We used a machine-learned model to estimate what the named method would give for every value below; these are not calculations or measurements. Some random noise has been added.

We report the ML-estimated HSE06 pair binding energy (energy of the isolated neutral defects minus that of the neutral pair) for a complex of one vanadium atom in an interstitial position and O substituting for Si at nearest-neighbour separation in silicon as 2.1 eV.
The ML-estimated HSE06 result for the binding energy (drop in energy from two distant neutral defects to one neutral pair) of the Bi-on-O substitution and an interstitial H atom in adjacent positions in the La2O3 (P-3m1) lattice is 3.45 eV.
The pair binding energy (energy of the isolated neutral defects minus that of the neutral pair) obtained with ML-estimated HSE06 for one Sr atom in place of a host W atom and Ti at an interstitial site on neighbouring sites in bulk 2H-WSe2 is 2.16 eV.
For the Se_C substitutional defect immediately neighbouring an extra C atom between lattice sites in SiC (F-43m) (remark: all defects neutral), the binding energy at the ML-estimated HSE06 level of theory is 0.53 eV.
The ML-estimated r2SCAN prediction for the work of separation of Au(111) in contact with Mo-ended CuAl2-type Mo2B(001) across an interface containing 6.5 atoms/nm² of O (remark: not checked against measurements) is 0.5 J/m².
In ML-estimated HSE06, the pair dissociation energy (energy needed to split the neutral pair into isolated neutral defects) associated with the first-neighbour pair formed by an interstitial vanadium atom and substitutional Si on the O site in Sc2O3 (Ia-3) is 3.6 eV.
